Learned estimates of DFT results (not first-principles results):

At the ML-r2SCAN level, orthorhombic Ir6 Pt5 Sc10 Zn5 (Amm2) shows an elastic constant (C12) of 122 GPa.
According to ML-r2SCAN, orthorhombic As4 Ga1 Y3 (Cmmm) has an elastic constant (C12) of 32 GPa.
At the ML-r2SCAN level, orthorhombic Li1 Nd1 O2 (Pnma) shows an elastic constant (C12) of 74 GPa.
According to ML-r²SCAN+U, triclinic As2 Mg1 Mn2 O8 (P-1) has an elastic constant (C12) of 65 GPa.
According to ML-r2SCAN, tetragonal Al1 In1 Sr14 (P4/mmm) has an elastic constant (C12) of 8 GPa.
According to ML-r²SCAN+rVV10, monoclinic Ge1 S4 Tl2 (C2/m) has an elastic constant (C12) of 14 GPa.
According to ML-r²SCAN+U, tetragonal Al1 Ir1 O6 Ta1 (P4_2nm) has an elastic constant (C12) of 231 GPa.
According to ML-r2SCAN, monoclinic Fe2 In4 S1 Se7 (C2/m) has an elastic constant (C12) of 32 GPa.
At the ML-r²SCAN+U level, cubic Eu2 Mn8 O19 Sb1 Sr1 (Im-3) shows an elastic constant (C12) of 133 GPa.
At the ML-r2SCAN level, Na4Be4(C2O4)3F6 (P1) shows an elastic constant (C12) of 21 GPa.
According to ML-r2SCAN, trigonal Cr10 Ge6 Nb5 Si2 Sn1 (P3m1) has an elastic constant (C12) of 65 GPa.
According to ML-r2SCAN, trigonal As2 Cu1 Ga1 S1 (P-3m1) has an elastic constant (C12) of 49 GPa.
At the ML-r2SCAN level, monoclinic Cs10 F30 K15 Rb2 Tl3 (P2_1/c) shows an elastic constant (C12) of 19 GPa.
At the ML-r²SCAN+rVV10 level, hexagonal Cu1 Pd1 Sb2 Sr2 (P-6m2) shows an elastic constant (C12) of 63 GPa.
According to ML-r2SCAN, PaTe4S3O8 (P63/m) has an elastic constant (C12) of 14 GPa.
According to ML-r2SCAN, cubic As2 Rh1 (Fm-3m) has an elastic constant (C12) of 95 GPa.
At the ML-r2SCAN level, orthorhombic Au1 Bi2 In7 Pt2 Si1 (Fddd) shows an elastic constant (C12) of 55 GPa.
At the ML-r2SCAN level, tetragonal Al5 Ge1 Mn5 Si3 (I4/mmm) shows an elastic constant (C12) of 61 GPa.
According to ML-r2SCAN, Cu2PtZrO6 (Fm-3m) has an elastic constant (C12) of 135 GPa.
According to ML-r²SCAN+U, triclinic Ga1 O3 V1 (P-1) has an elastic constant (C12) of 157 GPa.
According to ML-r2SCAN, monoclinic Fr2 Mo3 O16 Te3 (C2) has an elastic constant (C12) of 20 GPa.
According to ML-r2SCAN, monoclinic Ga1 N1 Sc4 (P2/m) has an elastic constant (C12) of 54 GPa.
According to ML-r2SCAN, tetragonal Er4 Ga2 O1 (I4/mmm) has an elastic constant (C12) of 45 GPa.
At the ML-r2SCAN level, Ba2SiRh2 (P-6) shows an elastic constant (C12) of 41 GPa.